Estimates for ideal, clean interfaces

Cmcm LaRh(010) on Pm-3m LaPb3(110) by ML-r2SCAN+rVV10 -> work of separation 1.6 J/m²
P42/mnm IrO2(100) on Fm-3m Au(111) by ML-r2SCAN+rVV10 -> work of separation 1.4 J/m²
CrB(010) [Cmcm]/Ta2O5(100) [C2/c] stack by ML-r2SCAN+rVV10 (remark: this method failed a lab check: work of separation) -> work of separation 2.9 J/m²
PdGe(101) [Pnma]/CoSn(10-10) [P6/mmm] stack by ML-r2SCAN+rVV10 -> work of separation 2.7 J/m²
Ir2Si(010) [Pnma]/ThN(100) [Fm-3m] stack by ML-r2SCAN+rVV10 -> work of separation 3.2 J/m²
PrPt2(100) [Fd-3m]/Cu2CdSiTe4(001) [I-42m] stack by ML-r2SCAN+rVV10 (remark: this method failed a lab check: work of separation) -> work of separation 1.7 J/m²
I41/amd Sn(101) on P-6m2 ZrTe(10-10) by ML-r2SCAN+rVV10 -> work of separation 0.5 J/m²
Co2MnSi(110) [Fm-3m]/Rb2S(110) [Fm-3m] stack by ML-r2SCAN+rVV10 (remark: this method failed a lab check: work of separation) -> work of separation 1 J/m²
P42/mnm CrO2(110) on Pnma TiSi(001) by ML-r2SCAN+rVV10 -> work of separation 2.9 J/m²
Pm-3m K3OI(100) on Fm-3m PbTe(100) by ML-r2SCAN+rVV10 -> work of separation 0.8 J/m²
TlCl(110) [Pm-3m]/Ar(100) [Fm-3m] stack by ML-r2SCAN+rVV10 -> work of separation 0.1 J/m²
RbDyO2(10-14) [R-3m]/TiO2(101) [I41/amd] stack by ML-r2SCAN+rVV10 -> work of separation 1.1 J/m²
Ag2BaSnS4(100) [I222]/MgTe(11-20) [P63mc] stack by ML-r2SCAN+rVV10 -> work of separation 0.7 J/m²
Pm-3m TlBr(100) on P-4m2 Si3Ge(210) [diamond structure (310)] by ML-r2SCAN+rVV10 -> work of separation 0.6 J/m²
Pt2Ge(11-21) [P-62m]/TbMg(100) [Pm-3m] stack by ML-r2SCAN+rVV10 -> work of separation 3.7 J/m²
IrO2(100) [P42/mnm]/BaI2(001) [Pnma] stack by ML-r2SCAN+rVV10 (remark: this method failed a lab check: work of separation) -> work of separation 1 J/m²